# Learned estimates of DFT results for real and hypothetical materials (not calculations)

Formula	Symmetry	System	Functional	Remark	Result
crystalline Nb3YC4 deposited on ZrO2, interfacial oxygen 7 nm⁻²	-	-	ML-DFT-r2SCAN	a learned potential made the glass; this method failed a lab check	eWF 3.70 eV
V-terminated VB2(0001)–Ce(001) interface	-	-	ML-r2SCAN+rVV10	this method failed a lab check	interface separation energy 3.48 J/m2
orthorhombic platinum iron silicide Pt11FeSi24	C222, No. 21	-	ML-DFT-HSE06	-	predicted energy gap 0.00 eV
Ni4Rh2Zn	C2/m	-	ML-DFT-r2SCAN	-	bulk modulus 205 GPa
tetragonal lanthanum scandium rhodium germanide La2ScRh3Ge4	P-4m2, No. 115	(113) surface	ML-DFT-r2SCAN	-	E_vac − EF 3.75 eV
monoclinic barium rubidium gallium selenide BaRbGa2Se3	P2/m, No. 10	-	ML-DFT-r2SCAN	-	electronic part of the relative permittivity at the r²SCAN level 5.88
monolayer PtS2 on Ag(111)	-	-	ML-r2SCAN+rVV10 with HSE06 band edges	this method failed a lab check	n-type SBH 0.81 eV
La3CuSnS7	P63	Cu migration by the interstitial mechanism, charge: 1, path: the easiest	ML-HSE06 on a learned potential's paths	-	Em 0.33 eV
LaScO3(100)–Cu(001) interface	-	-	ML-r2SCAN+rVV10	this method failed a lab check	interface separation energy 1.28 J/m2
PbTiO3/BiY0.75Al0.25O3 heterojunction, pseudomorphic on SrTiO3(001)	-	-	an ML model of a dielectric-dependent hybrid + SOC	this method failed a lab check	conduction band offset of BiAl0.25Y0.75O3 with respect to PbTiO3 1.13 eV
La2TiO5	P1	-	ML-DFT-r2SCAN	-	shear elastic modulus 44.1 GPa
orthorhombic Y3TaO7(110)/monoclinic ZrS3(001)	-	-	ML-r2SCAN+rVV10 with HSE06 band edges	-	valence band offset of Y3TaO7 with respect to ZrS3 -0.46 eV
Sr6BiO8	Fm-3m	-	ML-r2SCAN+U	-	unscreened plasma frequency 1.08 eV
graphite/BiOCl monolayer	-	-	ML-r2SCAN+rVV10	-	unrelaxed work of adhesion 0.25 J/m2
Nb2Se3/4H-SiC(000-1) contact	-	-	ML-r2SCAN with HSE06 band edges	this method failed a lab check	n-type SBH 1.83 eV
rhombohedral thallium actinium oxide TlAc3O6	R-3, No. 148	-	ML-DFT-r2SCAN	-	low-frequency dielectric constant 16.1